Machine-learning estimates, not calculations

crystal	space group	system	functional	remark	result
MgO	Fm-3m	complex of a single Na atom replacing Mg and Lu on the Mg sublattice at nearest-neighbour separation	estimated HSE06	-	binding energy when E_F lies at the conduction band's bottom 0.35 eV
2H-WS2	P63/mmc	nearest-neighbour configuration of Zn occupying one W site and the Co interstitial	ML-estimated HSE06	-	reaction energy gain for Zn_W(-3) + Co_i(+1) → Zn_W–Co_i(-2) 1.7 eV
zinc-blende CdTe	F-43m	S_Te-Ti_Cd complex	surrogate HSE06	-	complex binding energy, S_Te(0) + Ti_Cd(0) → S_Te–Ti_Cd(0) 0.24 eV
cuprite Cu2O	-	complex of a single N atom replacing O and one Mo atom in place of a host Cu atom at nearest-neighbour separation	surrogate HSE06	shallow levels aren't counted	position of the +1/0 level above the VBM 0.02 eV
zinc-blende GaAs	-	In at a site normally held by Ga as a nearest neighbour of Sc on the Ga sublattice	surrogate HSE06	-	binding energy (positive if they attract) (In_Ga(0) + Sc_Ga(0) → In_Ga–Sc_Ga(0)) -0.01 eV
zinc-blende ZnTe	-	Ge_int^0	estimated r2SCAN	-	rate-limiting migration barrier 0.55 eV
HfO2	Pca21	Fe interstitial with charge +1, polar orthorhombic	surrogate r2SCAN	-	activation energy for migration 2.24 eV
zinc-blende InP	-	vacancy on the P sublattice with Ta at a site normally held by In as its nearest neighbour	ML-predicted HSE06	-	binding energy of the complex formed via Ta_In(0) + v_P(-1) → Ta_In–v_P(-1) 0.91 eV
α-quartz SiO2	P3221	Al_Si-Fe_Si pair	estimated HSE06	-	pair binding energy for a Fermi level at mid-gap -1.15 eV
SiC	-	Nb atom at an interstitial site in charge state +5, 4H	surrogate HSE06	-	migration barrier 2.28 eV
rhombohedral LaAlO3	-	nearest-neighbor pair of an extra, interstitial potassium atom and a vacancy on the lanthanum site	ML-predicted HSE06	shallow levels aren't counted	ε(+1/0) above the valence band maximum 0.32 eV
wurtzite AlN	-	1NN complex of the V_Al defect with a single Sn atom replacing Al	ML-HSE06	-	binding energy with the Fermi level at the valence band's top -0.43 eV
Si	-	vanadium at an interstitial site neighboring cadmium at a substitutional site	ML-HSE06 hybrid DFT	-	Eb (Cd_Si^{-1} + vanadium_i^{+1} -> (Cd_Si-vanadium_i)^{0}, isolated defects minus complex) 1.74 eV
bixbyite In2O3	Ia-3	nearest-neighbour pair of Re at a site normally held by In and Ti at a site normally held by In	ML-estimated HSE06	-	binding energy (positive if they attract) (Re_In(+1) + Ti_In(+1) → Re_In–Ti_In(+2)) -0.24 eV
germanium	-	substitutional Ru on the Ge site and a single H interstitial side by side	estimated HSE06	shallow levels aren't counted	energy of the 0/-1 transition above the valence band top 0.65 eV
wurtzite GaN	P63mc	one Co atom in an interstitial position immediately neighbouring one Li atom in place of a host Ga atom	surrogate HSE06	shallow levels aren't counted	location of ε(+2/+1) above the valence band edge 0.24 eV
fluorite CaF2	-	vacancy on the F site beside substitutional Ga on the Ca sublattice	ML-estimated HSE06	-	pair binding energy (Ga_Ca(-1) + v_F(-1) → Ga_Ca–v_F(-2)) 1.11 eV
HfZrO4	Pc	F_O-Si_Hf pair, an ordered alloy	surrogate HSE06	-	energy released by the reaction F_O(-1) + Si_Hf(-2) + 2 e⁻ → F_O–Si_Hf(-5) 1.11 eV
rutile TiO2	P42/mnm	first-neighbour pair formed by a single Al atom replacing Ti and substitutional Mo on the Ti site	surrogate HSE06	shallow levels aren't counted	+3/+1 level, VBM-referenced 0.25 eV
cubic diamond (C)	-	Sb on C's site next to interstitial F	ML-predicted HSE06	-	binding energy of the 0 complex 1.12 eV
rutile GeO2	-	silver atom occupying a germanium site paired with cadmium in place of one germanium atom	ML-predicted HSE06	-	neutral binding energy 0.89 eV
zinc-blende ZnS	F-43m	silver at a zinc site paired with oxygen on the sulfur site	ML-predicted HSE06	-	neutral binding energy 0.57 eV
α-SnO	P4/nmm	Ga at a site normally held by O directly beside Si at a site normally held by Sn	ML-estimated HSE06	-	binding energy (positive if they attract) (between neutral defects) 0.89 eV
tetragonal SrTiO3	-	Ni_int(+3)	ML-predicted r2SCAN	-	migration barrier 2.07 eV